Estimates for ideal, clean interfaces

| Formula | Theory | Remark | Work of separation W_sep [J/m2] |
|---|---|---|---|
| Im-3 CoSb3(110) on Fd-3m Si(110) | ML-estimated r2SCAN+rVV10 | - | 1.9 |
| N-terminated tantalum nitride (11−21) (ε-TaN structure)–cerium(001) interface | ML-estimated r2SCAN+rVV10 | this method has passed no lab check, and failed one on pairs that react | 3.5 |
| Pnnm FeP2(001) on R-3m LiCoO2(0001) | ML-estimated r2SCAN+rVV10 | - | 1.3 |
| VTc(111)/silver aluminum telluride (110) | ML-estimated r2SCAN+rVV10 | this method failed a lab check: work of separation | 2.5 |